Machine-learning estimates, not calculations

compound	theory	remark	result
bcc Mo(100)/tetragonal BAsO4(100)	ML-estimated r2SCAN+rVV10	this method failed a lab check: work of separation	separation work 2.9 J/m^2
defect chalcopyrite ZnAl2Se4(100)/cubic RbF(100)	ML-estimated r2SCAN+rVV10	-	separation work 0.2 J/m^2
Pnma Sb2Se3(100) on F-43m SiGe(110)	ML-estimated r2SCAN+rVV10	-	separation work 1 J/m^2
bcc W(110)/orthorhombic LaAsTe(001)	ML-estimated r2SCAN+rVV10	this method failed a lab check: work of separation	separation work 1.9 J/m^2
rhombohedral KTbS2(10-14)/fluorite-type HgF2(110)	ML-estimated r2SCAN+rVV10	-	separation work 1.4 J/m^2
cubic LaPb3(100)/trigonal MgI2(0001)	ML-estimated r2SCAN+rVV10	this method failed a lab check: work of separation	separation work 0.3 J/m^2
Mg(0001) on Sr-ended SrSnO3(010) (orthorhombic perovskite structure)	ML-estimated r2SCAN+rVV10	this method failed a lab check: a work of adhesion's change between two substrates	ideal work of separation (W_sep) 0.8 J/m^2
Cmcm ZrSi2(021) on I41md NbP(001)	ML-estimated r2SCAN+rVV10	-	separation work 3.6 J/m^2
C15 ZrW2(110)/cubic SiGe(110)	ML-estimated r2SCAN+rVV10	this method failed a lab check: work of separation	separation work 4.4 J/m^2
cubic LuRh2(111)/rosiaite-type PbSb2O6(11-20)	ML-estimated r2SCAN+rVV10	this method failed a lab check: work of separation	separation work 4 J/m^2
rock-salt HoS(100)/hexagonal Zr5Al3C(10-10)	ML-estimated r2SCAN+rVV10	-	separation work 1.6 J/m^2
L12 NbIr3(110)/cubic BaMoO3(100)	ML-estimated r2SCAN+rVV10	-	separation work 3.2 J/m^2
R3m NiS(02-21) on Pnma LaInO3(100)	ML-estimated r2SCAN+rVV10	this method failed a lab check: work of separation	separation work 1 J/m^2
Pm-3m ThTe(110) on Fm-3m Ag(111)	ML-estimated r2SCAN+rVV10	-	separation work 1.6 J/m^2
hexagonal MnSb(10-11)/tetragonal TiAlN2(001) [rock salt (100)]	ML-estimated r2SCAN+rVV10	-	separation work 1.8 J/m^2
monoclinic Nb6C5(021)/WC-type MoP(10-10)	ML-estimated r2SCAN+rVV10	-	separation work 2.6 J/m^2